At the ML-r²SCAN level, monoclinic ZnTiMgNa7P5 in C2/c shows an electron effective mass of 2.38 m_e.
At the ML-r²SCAN+rVV10 level, cubic Tl3AlNbRbO6 in P23 shows an electron effective mass of 1.11 m_e.
According to ML-r²SCAN, triclinic LiMg7IO32S7 in P1 has an electron effective mass of 5.2 m_e.
At the ML-r²SCAN+rVV10 level, K10Rb5Te3Au3O6 in P4/mmm shows an electron effective mass of 0.80 m_e.